# Output of a DFT surrogate (not first-principles results)

ML-HSE06 with spin–orbit coupling run on GaAs₀.₁₂₅P₀.₈₇₅/Al₀.₁₂₅Ga₀.₈₇₅P interface, coherently strained to (001)-oriented AlP (remark: this method failed a lab check) finished: CBO (Al₀.₁₂₅Ga₀.₈₇₅P − GaAs₀.₁₂₅P₀.₈₇₅) = -0.09 eV
ML-HSE06 with spin–orbit coupling run on In₀.₈₇₅Al₀.₁₂₅As₀.₃₇₅P₀.₆₂₅/InP interface, coherently strained to (110)-oriented ZnSe₀.₃₁₂₅Te₀.₆₈₇₅ (remark: this method failed a lab check) finished: CBO (InP − In₀.₈₇₅Al₀.₁₂₅As₀.₃₇₅P₀.₆₂₅) = -0.01 eV
ML-HSE06 with spin–orbit coupling run on InAs/In₀.₃₁₂₅Ga₀.₆₈₇₅As interface, coherently strained to (110)-oriented InP (remark: this method failed a lab check) finished: CBO (In₀.₃₁₂₅Ga₀.₆₈₇₅As − InAs) = 0.04 eV
ML-HSE06 with spin–orbit coupling run on In₀.₆₈₇₅Ga₀.₃₁₂₅As₀.₅Sb₀.₅/AlSb interface, coherently strained to (001)-oriented InP (remark: this method failed a lab check) finished: CBO (AlSb − In₀.₆₈₇₅Ga₀.₃₁₂₅As₀.₅Sb₀.₅) = 0.65 eV
ML-HSE06 with spin–orbit coupling run on In0.9375Ga0.0625As/CdSe on InP(110) (remark: this method failed a lab check) finished: CBO (CdSe − In₀.₉₃₇₅Ga₀.₀₆₂₅As) = 0.12 eV
ML-HSE06 with spin–orbit coupling run on Zn₀.₂₅Mg₀.₇₅S₀.₅₆₂₅Se₀.₄₃₇₅/Hg₀.₁₂₅Mg₀.₈₇₅Se interface, coherently strained to (110)-oriented GaAs (remark: this method failed a lab check) finished: CBO (Hg₀.₁₂₅Mg₀.₈₇₅Se − Zn₀.₂₅Mg₀.₇₅S₀.₅₆₂₅Se₀.₄₃₇₅) = -0.41 eV
ML-HSE06 with spin–orbit coupling run on Si₀.₅₆₂₅Ge₀.₃₁₂₅Sn₀.₁₂₅/Si interface, coherently strained to (001)-oriented Si₀.₃₇₅Ge₀.₆₂₅ (remark: this method failed a lab check) finished: CBO (Si − Si₀.₅₆₂₅Ge₀.₃₁₂₅Sn₀.₁₂₅) = -0.47 eV
ML-HSE06 with spin–orbit coupling run on InAs0.875Sb0.125/AlAs0.5625P0.4375 on InP(001) (remark: this method failed a lab check) finished: CBO (AlAs₀.₅₆₂₅P₀.₄₃₇₅ − InAs₀.₈₇₅Sb₀.₁₂₅) = 0.59 eV
ML-HSE06 with spin–orbit coupling run on In0.625Ga0.375P/AlAs0.8125Sb0.1875 on GaAs(001) (remark: this method failed a lab check) finished: CBO (AlAs₀.₈₁₂₅Sb₀.₁₈₇₅ − In₀.₆₂₅Ga₀.₃₇₅P) = 0.04 eV
ML-HSE06 with spin–orbit coupling run on Al₀.₃₇₅Ga₀.₆₂₅As₀.₈₁₂₅Sb₀.₁₈₇₅/In₀.₃₇₅Al₀.₀₆₂₅Ga₀.₅₆₂₅P interface, coherently strained to (001)-oriented InP (remark: this method failed a lab check) finished: CBO (In₀.₃₇₅Al₀.₀₆₂₅Ga₀.₅₆₂₅P − Al₀.₃₇₅Ga₀.₆₂₅As₀.₈₁₂₅Sb₀.₁₈₇₅) = -0.02 eV
ML-HSE06 with spin–orbit coupling run on In₀.₀₆₂₅Al₀.₉₃₇₅As/Al₀.₃₇₅Ga₀.₆₂₅Sb interface, coherently strained to (110)-oriented Al₀.₄₃₇₅Ga₀.₅₆₂₅As₀.₅₆₂₅Sb₀.₄₃₇₅ (remark: this method failed a lab check) finished: CBO (Al₀.₃₇₅Ga₀.₆₂₅Sb − In₀.₀₆₂₅Al₀.₉₃₇₅As) = 0.01 eV
ML-HSE06 with spin–orbit coupling run on In0.75Ga0.25As0.75Sb0.25/InAs0.875Sb0.125 on InAs(001) (remark: this method failed a lab check) finished: CBO (InAs₀.₈₇₅Sb₀.₁₂₅ − In₀.₇₅Ga₀.₂₅As₀.₇₅Sb₀.₂₅) = -0.10 eV
ML-HSE06 with spin–orbit coupling run on In₀.₃₇₅Ga₀.₆₂₅As/In₀.₄₃₇₅Ga₀.₅₆₂₅P interface, coherently strained to (001)-oriented Ge (remark: this method failed a lab check) finished: CBO (In₀.₄₃₇₅Ga₀.₅₆₂₅P − In₀.₃₇₅Ga₀.₆₂₅As) = 0.52 eV
ML-HSE06 with spin–orbit coupling run on In0.6875Ga0.3125As0.8125Sb0.1875/In0.25Al0.75As0.375Sb0.625 on GaSb(001) (remark: this method failed a lab check) finished: CBO (In₀.₂₅Al₀.₇₅As₀.₃₇₅Sb₀.₆₂₅ − In₀.₆₈₇₅Ga₀.₃₁₂₅As₀.₈₁₂₅Sb₀.₁₈₇₅) = 1.20 eV
ML-HSE06 with spin–orbit coupling run on GaAs₀.₃₁₂₅Sb₀.₆₈₇₅/In₀.₈₁₂₅Ga₀.₁₈₇₅As₀.₆₂₅P₀.₃₇₅ interface, coherently strained to (001)-oriented In₀.₂₅Ga₀.₇₅As (remark: this method failed a lab check) finished: CBO (In₀.₈₁₂₅Ga₀.₁₈₇₅As₀.₆₂₅P₀.₃₇₅ − GaAs₀.₃₁₂₅Sb₀.₆₈₇₅) = -0.60 eV
ML-HSE06 with spin–orbit coupling run on In0.25Ga0.75As0.1875Sb0.8125/In0.0625Al0.9375As0.125Sb0.875 on InAs(001) (remark: this method failed a lab check) finished: CBO (In₀.₀₆₂₅Al₀.₉₃₇₅As₀.₁₂₅Sb₀.₈₇₅ − In₀.₂₅Ga₀.₇₅As₀.₁₈₇₅Sb₀.₈₁₂₅) = 0.69 eV
ML-HSE06 with spin–orbit coupling run on ZnS₀.₆₈₇₅Te₀.₃₁₂₅/GaP₀.₁₂₅Sb₀.₈₇₅ interface, coherently strained to (001)-oriented InP (remark: this method failed a lab check) finished: CBO (GaP₀.₁₂₅Sb₀.₈₇₅ − ZnS₀.₆₈₇₅Te₀.₃₁₂₅) = 0.20 eV
ML-HSE06 with spin–orbit coupling run on Cd₀.₄₃₇₅Mg₀.₅₆₂₅Se/In₀.₅Al₀.₅As interface, coherently strained to (110)-oriented InSb (remark: this method failed a lab check) finished: CBO (In₀.₅Al₀.₅As − Cd₀.₄₃₇₅Mg₀.₅₆₂₅Se) = -0.43 eV
ML-HSE06 with spin–orbit coupling run on Hg₀.₆₈₇₅Zn₀.₃₁₂₅S₀.₁₈₇₅Se₀.₈₁₂₅/Hg₀.₆₂₅Cd₀.₃₇₅Te interface, coherently strained to (001)-oriented MgSe₀.₃₇₅Te₀.₆₂₅ (remark: this method failed a lab check) finished: CBO (Hg₀.₆₂₅Cd₀.₃₇₅Te − Hg₀.₆₈₇₅Zn₀.₃₁₂₅S₀.₁₈₇₅Se₀.₈₁₂₅) = 0.50 eV
ML-HSE06 with spin–orbit coupling run on Al₀.₇₅Ga₀.₂₅As₀.₉₃₇₅P₀.₀₆₂₅/Zn₀.₁₂₅Mg₀.₈₇₅S₀.₀₆₂₅Se₀.₉₃₇₅ interface, coherently strained to (001)-oriented In₀.₃₇₅Al₀.₆₂₅As (remark: this method failed a lab check) finished: CBO (Zn₀.₁₂₅Mg₀.₈₇₅S₀.₀₆₂₅Se₀.₉₃₇₅ − Al₀.₇₅Ga₀.₂₅As₀.₉₃₇₅P₀.₀₆₂₅) = 0.06 eV
ML-HSE06 with spin–orbit coupling run on Al₀.₈₇₅Ga₀.₁₂₅Sb/In₀.₆₈₇₅Ga₀.₃₁₂₅As interface, coherently strained to (001)-oriented GaSb (remark: this method failed a lab check) finished: CBO (In₀.₆₈₇₅Ga₀.₃₁₂₅As − Al₀.₈₇₅Ga₀.₁₂₅Sb) = -1.38 eV
ML-HSE06 with spin–orbit coupling run on GaAs₀.₃₁₂₅Sb₀.₆₈₇₅/Al₀.₉₃₇₅Ga₀.₀₆₂₅As₀.₀₆₂₅Sb₀.₉₃₇₅ interface, coherently strained to (110)-oriented In₀.₈₁₂₅Ga₀.₁₈₇₅As₀.₃₁₂₅P₀.₆₈₇₅ (remark: this method failed a lab check) finished: CBO (Al₀.₉₃₇₅Ga₀.₀₆₂₅As₀.₀₆₂₅Sb₀.₉₃₇₅ − GaAs₀.₃₁₂₅Sb₀.₆₈₇₅) = 0.03 eV
ML-HSE06 with spin–orbit coupling run on CdSe/MgS₀.₆₂₅Te₀.₃₇₅ interface, coherently strained to (001)-oriented InP (remark: this method failed a lab check) finished: CBO (MgS₀.₆₂₅Te₀.₃₇₅ − CdSe) = 1.48 eV
ML-HSE06 with spin–orbit coupling run on GaAs/In₀.₁₈₇₅Al₀.₈₁₂₅As₀.₂₅Sb₀.₇₅ interface, coherently strained to (110)-oriented GaAs (remark: this method failed a lab check) finished: CBO (In₀.₁₈₇₅Al₀.₈₁₂₅As₀.₂₅Sb₀.₇₅ − GaAs) = -0.15 eV